# Values estimated by a neural network (not first-principles results)

Task: estimate the ML-r2SCAN meta-GGA result for the (001) Ca$_{3}$CdO$_{4}$ surface [P4/nmm] (from the bulk band edges).
Answer: E$_{vac}$ − E$_{VBM}$ 4.18 eV

Task: estimate the ML-r2SCAN meta-GGA result for a-ZnO–GeO$_{2}$–Ga$_{2}$O$_{3}$ (63.1 mol% ZnO, 29.9 mol% GeO$_{2}$, 7 mol% Ga$_{2}$O$_{3}$) (remark: a learned potential made the glass).
Answer: static dielectric constant ε$_{0}$ 11.2

Task: estimate the ML-HSE06 + spin-orbit coupling result for the Si$_{0.625}$Ge$_{0.34375}$Sn$_{0.03125}$/Ge$_{0.65625}$Si$_{0.34375}$ heterojunction, strained to Si (001) (remark: this method failed a lab check).
Answer: conduction-band offset (Si$_{0.34375}$Ge$_{0.65625}$ minus Si$_{0.625}$Ge$_{0.34375}$Sn$_{0.03125}$) 0.13 eV

Q: What does ML-r²SCAN+rVV10 give for the (1-11) surface of C16H14Br2S2 [P1]?
A: The E$_{vac}$ − E$_{VBM}$ is 5.34 eV.

Q: What does ML-r2SCAN meta-GGA give for NiIn$_{2}$Se$_{4}$ [P$\bar{3}$m1]?
A: The directionally averaged lattice thermal conductivity κ$_{l}$ at 300 K for a monoisotopic composition (Peierls–Boltzmann equation, r2SCAN) is 5.4 W/(m·K).

Task: estimate the ML model of a dielectric-dependent hybrid + spin-orbit coupling result for the PbSnO$_{3}$/AgNbO$_{3}$ heterojunction, strained to NaNbO$_{3}$ (001) (remark: this method failed a lab check).
Answer: valence-band offset (PbSnO$_{3}$ minus AgNbO$_{3}$) -0.33 eV

Task: estimate the ML-r2SCAN meta-GGA result for Cr$_{2}$Be$_{7}$ZnAl$_{2}$ [R3m].
Answer: modulus of rigidity 113 GPa

Q: What does ML-r²SCAN+rVV10 give for amorphous Mn52Ta48 oxide (remark: a learned potential made the glass)?
A: The Young modulus is 69 GPa.